Estimates for ideal, clean interfaces

Formula  Method  Remark  Result
I4122 CdAs2(110) on P3121 GeO2(10-10)  estimated r²SCAN+rVV10  -  work per unit area to separate the interface into two free surfaces 1.1 J m-2
CuPd(110) on a Sn-ended CaSnO3(010) substrate  estimated r²SCAN+rVV10  this method failed a lab check: a work of adhesion's change between two substrates  reversible work per unit area to separate the interface into two free surfaces 1.7 J m-2
tetragonal CuAu(001) on an orthorhombic Nb5B6(010) substrate  estimated r²SCAN+rVV10  -  work per unit area to separate the interface into two free surfaces 4.2 J m-2
Fd-3m LiGa(111) on Pm-3m HoMg(100)  estimated r²SCAN+rVV10  -  work per unit area to separate the interface into two free surfaces 1.7 J m-2
hexagonal V2AlC(0001) on a D03 LaMg3(111) substrate  estimated r²SCAN+rVV10  -  work per unit area to separate the interface into two free surfaces 2.9 J m-2
hexagonal NdGa2(10-11) on a L10 NbIr(110) substrate  estimated r²SCAN+rVV10  -  work per unit area to separate the interface into two free surfaces 3.7 J m-2
tetragonal CuMnAs(001) on a monoclinic Cu2GeSe3(010) substrate  estimated r²SCAN+rVV10  this method failed a lab check: work of separation  work per unit area to separate the interface into two free surfaces 1.8 J m-2
marcasite-type NiSb2(110) on a cubic YMg(110) substrate  estimated r²SCAN+rVV10  -  work per unit area to separate the interface into two free surfaces 2.6 J m-2
P4/mmm MnPt(110) on Pm-3m CoGa(110)  estimated r²SCAN+rVV10  -  work per unit area to separate the interface into two free surfaces 3.7 J m-2
bcc Na(110) on a rhombohedral LaCuO2(01-12) substrate  estimated r²SCAN+rVV10  this method failed a lab check: work of separation  work per unit area to separate the interface into two free surfaces 0.5 J m-2
AuCu3-type TmIn3(100) on an A15 Cr3Si(110) substrate  estimated r²SCAN+rVV10  -  work per unit area to separate the interface into two free surfaces 3.4 J m-2
orthorhombic Sr3As4(010) on a cubic AlP(110) substrate  estimated r²SCAN+rVV10  -  work per unit area to separate the interface into two free surfaces 0.9 J m-2
Pm-3m Pd3Sn(100) on Fm-3m Li2S(111)  estimated r²SCAN+rVV10  this method failed a lab check: work of separation  work per unit area to separate the interface into two free surfaces 1.1 J m-2
rhombohedral LaAlO3(11-20) on a rhombohedral CuInO2(01-12) substrate  estimated r²SCAN+rVV10  -  work per unit area to separate the interface into two free surfaces 1.2 J m-2
tetragonal AlInAs2(100) [zincblende (110)] on a rhombohedral RbDyS2(10-14) substrate  estimated r²SCAN+rVV10  -  work per unit area to separate the interface into two free surfaces 0.7 J m-2
cubic LaPd3(100) on a cubic VN(100) substrate  estimated r²SCAN+rVV10  -  work per unit area to separate the interface into two free surfaces 2.4 J m-2
fcc Au(111) on a L10 MnPt(110) substrate  estimated r²SCAN+rVV10  -  work per unit area to separate the interface into two free surfaces 2.9 J m-2
hexagonal WC(10-11) on a cubic Pd3Sn(110) substrate  estimated r²SCAN+rVV10  -  work per unit area to separate the interface into two free surfaces 3.8 J m-2
Zr(0001) on a K-ended KMgF3(001) substrate  estimated r²SCAN+rVV10  this method failed a lab check: a work of adhesion's change between two substrates  reversible work per unit area to separate the interface into two free surfaces 0.6 J m-2
trigonal HfS2(0001) on a B1 NaI(110) substrate  estimated r²SCAN+rVV10  -  work per unit area to separate the interface into two free surfaces 0.2 J m-2
cubic ScAl3(111) on a cubic Laves phase YNi2(111) substrate  estimated r²SCAN+rVV10  -  work per unit area to separate the interface into two free surfaces 2.9 J m-2
tetragonal Sr4P2O(101) on a rhombohedral KLaTe2(0001) substrate  estimated r²SCAN+rVV10  -  work per unit area to separate the interface into two free surfaces 0.7 J m-2
K(110) on Ta2C(01−12) (anti-CdI2 structure)  estimated r²SCAN+rVV10  this method has passed no lab check, and failed one on pairs that react  reversible work per unit area to separate the interface into two free surfaces 1.1 J m-2
orthorhombic TiGe2(010) on a cubic TiC(100) substrate  estimated r²SCAN+rVV10  -  work per unit area to separate the interface into two free surfaces 1.7 J m-2